The numbers that follow are not calculations or measurements: all are machine-learned estimates of what the specified method would give. Some random noise has been added.

Property: pair binding energy (neutral charge states, negative if unbound); system: Ge containing the Pd_Ge substitutional defect and Bi on a host lattice site as nearest neighbours; surrogate HSE06 value: 1.77 eV.
Question: For one vanadium atom in an interstitial position at the Si(110) face beneath a layer of Hf5Ge3 (remark: an idealized interface), what is the interfacial segregation energy (energy at the preferred interface site, taking the semiconductor interior as zero) in surrogate r2SCAN? Answer: about -3.1 eV.
For the 1NN complex of the Ru interstitial with Ba at a site normally held by Ge in Ge (Fd-3m), the neutral-state binding energy at the surrogate HSE06 level of theory is 2.1 eV.
We consider a layer of Cd(0001) on a substrate of molybdenum disilicide-type MoSi2(110) with B at a dose of 7.6e14 cm^-2 sandwiched between them (remark: not checked against measurements), for which the surrogate r2SCAN work of separation is about 1.3 J/m2.
Modelling the nearest-neighbour pair of the Zr interstitial and an interstitial W atom in quartz-type GeO2 with surrogate HSE06, one finds that the neutral complex binding energy is 0.1 eV.
The defect binding energy (pair and separate parts all uncharged, positive means bound) for C substituting for O immediately neighbouring one Cu atom in place of a host Si atom in SiO2, according to surrogate HSE06, is 2.53 eV.
System: Sn(100) on Ta-ended aluminium diboride-type TaB2(0001) with N at a coverage of 0.30 ML between them (remark: this method has passed no lab check, and failed one on pairs that react); functional: surrogate r2SCAN+rVV10; relaxed work of separation (cost per unit area of detaching the film, with the impurity on the more favourable face): 2.4 J/m².
Next is a single C interstitial bound to the C4V cluster in Ge (Fd-3m) (remark: all defects neutral), where surrogate HSE06 puts the incremental interstitial binding energy at 3.68 eV.
Note that the surrogate r2SCAN minimum segregation energy (interface minus semiconductor interior, at the most favourable site) for Al substituting for Si at an interface site in the amorphous SiO2/Si(001) stack (remark: an idealized interface; a learned potential made the glass) is about -1.12 eV.
In surrogate r2SCAN, the relaxed work of separation (cost per unit area of detaching the film, with the impurity on the more favourable face) associated with Al-ended 211 MAX-type Ti2AlC(0001) covered first with H at a dose of 6.7e14 cm^-2 and then with Sr(111) (remark: not checked against measurements) is about 1.3 J/m2.
Surrogate HSE06 pair binding energy (energy of the isolated neutral defects minus that of the neutral pair) for the 1NN complex of Cr at an interstitial site with one S atom in place of a host C atom in SiC (P63mc): 0.9 eV.
The surrogate HSE06 result for the neutral complex binding energy of an extra Mn atom between lattice sites paired with the Sb_O substitutional defect at nearest-neighbour distance in rhombohedral LaAlO3 is about 3.31 eV.
For an interstitial Pt atom at the interface of Y2Au on Si(001) (remark: an idealized interface), surrogate r2SCAN gives the segregation energy (final minus initial energy as the dopant leaves the semiconductor interior for the best interface site) as -3.2 eV.
The table lists the surrogate HSE06 pair binding energy (energy of the isolated neutral defects minus that of the neutral pair) for the nearest-neighbour configuration of an added Li atom on top of the layer and Ag substituting for W in monolayer WSe2 as about 1.8 eV.
With exchange and correlation described by surrogate HSE06, the pairing energy (isolated neutral defects minus neutral pair, positive if bound) for a single Si vacancy as a nearest neighbour of the Ba-on-Si substitution in Si (Fd-3m) is 3.5 eV.
Method: surrogate r2SCAN; property: minimum segregation energy (interface minus semiconductor interior, at the most favourable site); structure: Hf at an interstitial site located at the Si(001)/ZrGe2 boundary (remark: an idealized interface); value: -2.0 eV.
The association energy (energy released on pairing, with all species neutral) for the nearest-neighbour pair of a single Te atom replacing Si and one Ga atom in place of a host Si atom in silicon, according to surrogate HSE06, is 2.5 eV.
